| Compound | Symmetry | Case | Theory | Remark | Result |
|---|---|---|---|---|---|
| SrCo$_2$Si$_2$O$_7$ | C2/c, #15 | - | ML-r2SCAN+U | - | hole effective mass 13.6 m0 |
| MoIr$_2$Ge$_3$ | Pmc2$_1$, #26 | - | ML-r2SCAN | - | plasma frequency 3.27 eV |
| CaSc$_2$SO$_6$ | P222$_1$, #17 | - | ML-HSE06 | - | estimated band gap E$_g$ 4.75 eV |
| Zr$_7$Au$_3$ | P6$_3$mc, #186 | - | ML-r2SCAN | - | formation energy -0.37 eV/atom |
| (Pm,Ba)O$_x$-inserted amorphous SiO$_2$/HfO$_2$ (inserted cations: 75% Pm, 25% Ba) | - | - | ML-r2SCAN | a learned potential made the glass; this method failed a lab check; the HfO2 is largely crystalline | gate threshold voltage shift -0.825 V |
| Sc$_2$CrSeO$_8$ | P2$_1$, #4 | - | ML-r2SCAN | without LO-TO splitting | highest phonon wavenumber at q = 0 (without LO–TO splitting) 805 cm^-1 |
| sodium niobium oxide | C2/c, #15 | (110) surface | ML-r2SCAN | - | ionization potential 7.02 eV |
| NaCdVO4 | Cmcm | interstitial H | an ML model of the study of a defect (r2SCAN, against HSE06's band edges, with one trapped carrier's self-interaction removed) | further charges may be stable | defect formation energy E$_f$ (E$_F$ at midgap, most favorable chemical potentials) 0.40 eV |
| β-Al$_{0.5}$In$_{0.25}$Ga$_{1.25}$O$_3$–β-Al$_{0.5}$Ga$_{1.5}$O$_3$ heterointerface on a (−201) β-Al$_{1.25}$In$_{0.25}$Ga$_{0.5}$O$_3$ substrate | - | - | an ML model of a dielectric-dependent hybrid + spin-orbit coupling | this method failed a lab check | CBO (second layer relative to the first layer) 0.09 eV |
| Pt$_8$Si | I4/mmm, #139 | (001) surface | ML-RPBE | - | adsorption energy of atomic nitrogen at the GGA-RPBE level 0.54 eV |
| Cr$_3$Au$_2$Si$_4$ | I4/mmm, #139 | (102) surface | ML-r2SCAN | - | surface formation energy 1.29 J/m² |
| KScS$_2$ | P6$_3$/mmc, #194 | (0001) surface | ML-r2SCAN | - | ionization potential 1.60 eV |
| In0.75Al0.25P/In0.25Al0.75As0.3125P0.6875 on InAs(001) | - | - | ML-HSE06 + spin-orbit coupling | this method failed a lab check | CBO (second layer relative to the first layer) -0.03 eV |
| In$_{0.5}$Ga$_{0.5}$As$_{0.9375}$P$_{0.0625}$–InAs$_{0.1875}$P$_{0.8125}$ heterointerface on a (001) GaAs$_{0.25}$Sb$_{0.75}$ substrate | - | - | ML-HSE06 + spin-orbit coupling | this method failed a lab check | CBO (second layer relative to the first layer) 0.23 eV |
| CoB3Si2 | Pbcn | (100) surface | ML-r2SCAN | - | DFT-r2SCAN adsorption energy of atomic chlorine -1.36 eV |
| TaHSe | P-3m1, #164 | - | ML-r2SCAN | - | rigidity modulus 26.9 GPa |